Estimates for ideal, clean interfaces

## Li$_{2}$Se(110) on CaCd$_{2}$Sb$_{2}$(0001)
ML-predicted r2SCAN+rVV10 results
work of separation: 0.61 J m⁻²

## Ca$_{3}$SiO(110) on KLuS$_{2}$(0001)
ML-predicted r2SCAN+rVV10 results
work of separation: 0.9 J m⁻²

## Sb$_{2}$Te(0001) on CoSi$_{2}$(111)
ML-predicted r2SCAN+rVV10 results
work of separation: 0.83 J m⁻²

## Ca(110) on MgGeP$_{2}$(101)
ML-predicted r2SCAN+rVV10 results
remark: this method failed a lab check: work of separation
work of separation: 2.12 J m⁻²

## CoGe$_{2}$(111) on Cu(111)
ML-predicted r2SCAN+rVV10 results
work of separation: 2.5 J m⁻²

## BaNbO$_{3}$(111) on K$_{3}$P(10$\bar{1}$0)
ML-predicted r2SCAN+rVV10 results
remark: this method failed a lab check: work of separation
work of separation: 1.17 J m⁻²

## Ag(111)/polar orthorhombic hafnia-type ZrO$_{2}$(100) stack
ML-predicted r2SCAN+rVV10 results
remark: this method failed a lab check: a work of adhesion's change between two substrates
work of separation: 0.73 J m⁻²

## cubic PbTiO$_{3}$(100) on La$_{4}$Ti$_{3}$O$_{12}$(0001)
ML-predicted r2SCAN+rVV10 results
work of separation: 1.4 J m⁻²

## Fm-3m YB12(110) on Pm-3m VIr3(110)
ML-predicted r2SCAN+rVV10 results
work of separation: 4.5 J m⁻²

## Fm-3m Co2FeAl(110) on Pm-3m MgAg(100)
ML-predicted r2SCAN+rVV10 results
work of separation: 2.56 J m⁻²

## Ni$_{2}$Ge(001) on VTc(110)
ML-predicted r2SCAN+rVV10 results
work of separation: 4.6 J m⁻²

## tetragonal GeO$_{2}$(101) on NdAlO$_{3}$(0001)
ML-predicted r2SCAN+rVV10 results
work of separation: 1.47 J m⁻²

## PdCu$_{3}$(110) on In(110)
ML-predicted r2SCAN+rVV10 results
work of separation: 2.7 J m⁻²

## Ir(111)/LiF(110) stack
ML-predicted r2SCAN+rVV10 results
remark: this method failed a lab check: a work of adhesion's change between two substrates
work of separation: 0.63 J m⁻²

## Ti(10$\bar{1}$1) on SrZnF$_{4}$(112)
ML-predicted r2SCAN+rVV10 results
remark: this method failed a lab check: work of separation
work of separation: 2.24 J m⁻²

## TaNi$_{2}$(112) on LiO(10$\bar{1}$2)
ML-predicted r2SCAN+rVV10 results
remark: this method failed a lab check: work of separation
work of separation: 5.64 J m⁻²

## ThO$_{2}$(111) on TlBiS$_{2}$(0001)
ML-predicted r2SCAN+rVV10 results
work of separation: 0.33 J m⁻²

## FeNi$_{3}$(111) on GeS(100)
ML-predicted r2SCAN+rVV10 results
remark: this method failed a lab check: work of separation
work of separation: 1.64 J m⁻²

## Pm-3n Nb3Sn(110) on C2/c Ta6S(10-1)
ML-predicted r2SCAN+rVV10 results
work of separation: 4.57 J m⁻²

## I4/mmm TiH2(101) on Fd-3m PrPt2(100)
ML-predicted r2SCAN+rVV10 results
work of separation: 2.46 J m⁻²

## Mo(110) on Ni(100)
ML-predicted r2SCAN+rVV10 results
work of separation: 5.11 J m⁻²

## Ir(001)/TaN-terminated ε-TaN-type TaN(0001) stack
ML-predicted r2SCAN+rVV10 results
remark: this method has passed no lab check, and failed one on pairs that react
work of separation: 3.21 J m⁻²

## TaSe$_{3}$(10$\bar{1}$) on MgCl$_{2}$(0001)
ML-predicted r2SCAN+rVV10 results
remark: this method failed a lab check: work of separation
work of separation: 0.17 J m⁻²

## RhTe(10$\bar{1}$0) on Pt$_{2}$Ge(10$\bar{1}$1)
ML-predicted r2SCAN+rVV10 results
work of separation: 1.57 J m⁻²